Estimates for ideal, clean interfaces

monoclinic Ga$_{2}$O$_{3}$(100) with a tetragonal BaNb$_{4}$O$_{6}$(100) overlayer | ML-estimated r2SCAN+rVV10 (remark: this method failed a lab check: work of separation) | work of separation 2.48 J/m^2
R-3m Sb(0001) on I4/mmm SrGa4(101) | ML-estimated r2SCAN+rVV10 | work of separation 0.71 J/m^2
Cu(001)–SrO(110) interface | ML-estimated r2SCAN+rVV10 (remark: this method failed a lab check: a work of adhesion's change between two substrates) | work of separation 1.38 J/m^2
P63/mmc Ti3SiC2(10-12) on R-3m CuGaO2(01-12) | ML-estimated r2SCAN+rVV10 (remark: this method failed a lab check: work of separation) | work of separation 2.15 J/m^2
tetragonal V$_{3}$B$_{2}$(100) with a hexagonal Hf$_{2}$S(0001) overlayer | ML-estimated r2SCAN+rVV10 | work of separation 4.55 J/m^2
P63/mmc AuSn(10-11) on I4/mmm Pt2Si(112) | ML-estimated r2SCAN+rVV10 | work of separation 2.04 J/m^2
cubic VH$_{2}$(111) with a cubic Co$_{2}$MnSi(211) overlayer | ML-estimated r2SCAN+rVV10 | work of separation 2.85 J/m^2
hexagonal Cd(10-11) with a monoclinic Ni$_{3}$Sn$_{4}$(20-1) overlayer | ML-estimated r2SCAN+rVV10 | work of separation 1.75 J/m^2